Calculated results with some random noise added

{"compound": "HfZrO4", "space_group": "Pc", "system": "first-neighbour pair formed by one Sc atom in place of a host Hf atom and F on the O sublattice, an ordered alloy", "method": "approximate HSE06", "fixed-charge binding energy (q = -2) [eV]": 0.52}
{"compound": "bixbyite In2O3", "system": "Hf_In substitution next to a Zn_In substitution", "method": "approximate HSE06", "binding energy (positive if they attract) (Hf_In(+1) + Zn_In(-1) → Hf_In–Zn_In(0)) [eV]": 0.43}
{"compound": "β-Ga2O3", "system": "Zr occupying one Ga site and Li on the Ga sublattice on neighbouring sites", "method": "approximate HSE06", "reaction energy gain for Li_Ga(-1) + Zr_Ga(+1) → Li_Ga–Zr_Ga(0) [eV]": 0.89}
{"compound": "Rh", "space_group": "Fm-3m", "system": "Ru hopping via vacancies, fcc, on Rh's site, paired with a vacancy of Rh", "method": "approximate r2SCAN", "migration barrier (in all three dimensions) [eV]": 2.11}
{"compound": "beta-Si3N4", "space_group": "P63/m", "system": "B atom occupying a Si site", "method": "approximate HSE06", "E(0/-1) − E_VBM [eV]": 0.27}
{"compound": "zinc-blende GaAs", "space_group": "F-43m", "system": "In_Ga substitutional defect immediately neighbouring substitutional As on the Ga site", "method": "approximate HSE06", "binding energy when E_F lies at the valence band's top [eV]": 0.12}
{"compound": "molybdenite (MoS2)", "space_group": "P63/mmc", "system": "C-on-S substitution and Se substituting for S side by side", "method": "approximate HSE06", "remark": "C_S–Se_S(-2) has its parts in two layers", "binding energy (positive if they attract) (C_S(-2) + Se_S(0) → C_S–Se_S(-2)) [eV]": -0.28}
{"compound": "m-HfO2", "system": "Y substituting for Hf beside a S atom occupying an O site", "method": "approximate HSE06", "remark": "S_O–Y_Hf(+7) may not be converged; the host may rearrange around S_O–Y_Hf(+5); S_O–Y_Hf(+5) may not be converged; a level of S_O–Y_Hf may be missing", "ε(+7/+5) measured down from the conduction band edge [eV]": 5.02}
{"compound": "α-quartz SiO2", "system": "Mg on Si's site next to a vacancy of O", "method": "approximate HSE06", "complex binding energy with E_F at mid-gap [eV]": 2.61}
{"compound": "diamond cubic Si", "space_group": "Fd-3m", "system": "one P atom in place of a host Si atom and an interstitial C atom on neighbouring sites", "method": "approximate HSE06", "thermodynamic charge transition level (0/-1) from the valence band [eV]": 0.77}
{"compound": "4H-SiC", "system": "F_C-V_Si pair", "method": "approximate HSE06", "remark": "v_Si can rearrange into a lower defect", "binding energy (positive if they attract) (F_C(+2) + v_Si(0) → F_C–v_Si(+2)) [eV]": 3.87}
{"compound": "AlN", "space_group": "P63mc", "system": "As migration by the vacancy mechanism, wurtzite, on N's site, paired with a vacancy of N, charge +1", "method": "approximate r2SCAN", "migration energy (within the (0 0 1) plane) [eV]": 4.64}
{"compound": "MgO", "space_group": "Fm-3m", "system": "nearest-neighbour pair of substitutional Al on the Mg site and Al occupying one Mg site", "method": "approximate HSE06", "binding energy evaluated at the valence band's top [eV]": -0.41}
{"compound": "SiGe, ordered as zinc blende (the real alloy is random)", "system": "P on Si's site next to a vacancy of Si", "method": "approximate HSE06", "remark": "P_Si–v_Si(-3) can rearrange into a lower defect; P_Si–v_Si can rearrange into a lower defect; P_Si(+1) can rearrange into a lower defect", "binding energy (Fermi level at the conduction band's bottom) [eV]": 1.04}
{"compound": "bixbyite Y2O3", "system": "S on O moving with a neighbouring V_O, q = 0", "method": "approximate r2SCAN", "remark": "At the highest saddle the closed shell isn't the lowest electronic state", "migration barrier (in all three dimensions) [eV]": 2.58}
{"compound": "monoclinic ZrO2", "space_group": "P21/c", "system": "first-neighbour pair formed by the Ca-on-Zr substitution and the Cl_O substitutional defect", "method": "approximate HSE06", "remark": "the host may rearrange around Ca_Zr–Cl_O(+3); Ca_Zr–Cl_O(+3) may not be converged; the host may rearrange around Ca_Zr(0); the host may rearrange around Cl_O(+3)", "binding energy of the complex formed via Ca_Zr(0) + Cl_O(+3) → Ca_Zr–Cl_O(+3) [eV]": 0.84}